Approximate values: calculated results with some random noise added.

Turning to monoclinic As2Se3(010) deposited on hexagonal WSe2(0001), the approximate r2SCAN+rVV10 with HSE06 band edges valence-band edge of As2Se3 above that of WSe2 amounts to -0.75 eV.
If you need the energy difference ΔE when replacing Ga in the fourth In0.5Ga0.5As atomic layer, measured from the main interface site for scandium incorporated on aluminum, gallium or indium sites at the interface between In0.5Al0.5As and the In0.5Ga0.5As(001) substrate (sheet concentration of 1.44×10¹⁴ atoms/cm²), approximate r²SCAN gives about 0.09 eV.
The table lists the approximate HSE transition level ε(+2/+1) measured down from the CBM for a F–Ca defect pair (F_O–Ca_Al) in α-aluminum oxide as about 8.0 eV.
For Sr on Hf's site next to a vacancy of O in HfZrO4 (Pc, an ordered alloy) (remark: the host may rearrange around Sr_Hf–v_O(+2)), the metastable transition level ε(+2/+1) measured from the VBM at the approximate r²SCAN level of theory is about -0.6 eV.
Note on Pt migration by the vacancy mechanism in Ni (Fm-3m, fcc, on Ni's site, paired with a vacancy of Ni): three-dimensional migration energy with approximate r²SCAN is 1.85 eV.
Approximate HSE | a vacancy–Zr defect pair (Va_Si–Zr_Si) in low quartz (silicon dioxide) (remark: Zr_Si–v_Si can rearrange into a lower defect) | complex binding energy for neutral pair from neutral constituents (positive = bound) | about 3.1 eV
Approximate HSE | a Si–Al defect pair (Si_Ge–Al_Ge) in alpha-quartz germania (P3121, No. 152) | transition level ε(0/-1) measured down from the CBM | about 3.66 eV
Going by approximate HSE, the transition level ε(-1/-3) measured from the VBM for Al on Zr's site next to Mg on Zr's site in monoclinic ZrO2 (P21/c) (remark: the host may rearrange around Al_Zr–Mg_Zr(-1)) should be 2.07 eV.
We report the approximate HSE metastable transition level ε(+3/+2) measured down from the CBM for C on Ga's site next to C on N's site in wurtzite GaN (P63mc) (remark: the host may rearrange around C_Ga–C_N(+3)) as about 2.01 eV.
The diffusion activation energy that approximate r²SCAN assigns to migration of the Ti_Rh–Va_Rh pair in fcc rhodium metal is 3.61 eV.
For the GaN/AlxGa1−xN (x = 0.5625) heterojunction on a (0001) GaN substrate, the approximate HSE06 with spin–orbit coupling conduction-band edge of Al0.5625Ga0.4375N above that of GaN is 0.45 eV.
